Cl2 Ho2 O1 Se1 (space group P6_3/m) (at a temperature of 300 K) was studied in ML-r2SCAN, where its isotopically pure lattice thermal conductivity equals 1.92 W/(m K).

Within ML-r2SCAN, Al2 Ge4 Mg1 Ru4 Ti4 (space group P-42m) (temperature: 300) is found to have a mean lattice thermal conductivity with one isotope of each element at 300 K by the Boltzmann equation in r2SCAN of 7.4 W/(m K).

Within ML-r2SCAN+U, Ca1 Hg8 Lu2 Mg7 O19 (space group P-1) (at a temperature of 300 K) is found to have an isotopically pure lattice thermal conductivity of 5.4 W/(m K).

Within ML-r2SCAN, Sr2AcInB2S7 (space group I-42m) (temperature: 300) is found to have a mean lattice thermal conductivity with one isotope of each element at 300 K by the Boltzmann equation in r2SCAN of 0.58 W/(m K).

Within ML-r2SCAN+rVV10, calcium magnesium tin selenide (CaMgSn2Se4) (space group P2/m) (at a temperature of 300 K) is found to have an isotopically pure lattice thermal conductivity of 1.31 W/(m K).

Within ML-r2SCAN, Hf1 In2 Nb2 P1 Rb1 S13 (space group P2_1/c) (temperature: 300) is found to have a mean lattice thermal conductivity with one isotope of each element at 300 K by the Boltzmann equation in r2SCAN of 0.48 W/(m K).

Within ML-r2SCAN, rubidium potassium gold phosphide (RbK4AuP2) (space group P6_3/mmc) (at a temperature of 300 K) is found to have an isotopically pure lattice thermal conductivity of 0.84 W/(m K).

Within ML-r2SCAN, sodium lithium hafnium telluride (NaLi3HfTe4) (space group P-43m) is found to have a mean lattice thermal conductivity with one isotope of each element at 300 K by the Boltzmann equation in r2SCAN of 0.99 W/(m K).